Rough figures, taken from calculations and perturbed at random

approximate HSE06 predicts that W at a Hf site next to an O vacancy in monoclinic HfO2 has a charge-conserving binding energy for W_Hf(-1) + v_O(-1) → W_Hf–v_O(-2) of 1.3 eV.